Estimated by a model fitted to DFT

Task: estimate the ML-estimated r2SCAN+rVV10 result for the body-centered tetragonal In(110)/tetragonal AgYTe2(001) interface (remark: this method failed a lab check: work of separation).
Answer: work of separation 0.5 J/m²

Q: What does ML-estimated r2SCAN+rVV10 give for the orthorhombic HfSi2(001)/monoclinic GdNbO4(010) interface (remark: this method failed a lab check: work of separation)?
A: The work of separation is 1.28 J/m².

Task: estimate the ML-estimated r2SCAN+rVV10 result for the cubic PbS(100)/antifluorite K2Te(110) interface.
Answer: work of separation 0.42 J/m²

Task: estimate the ML-estimated r2SCAN+rVV10 result for R-3m Y2C(0001) on P63mc BeO(0001)A (remark: this method failed a lab check: work of separation).
Answer: work of separation 2.37 J/m²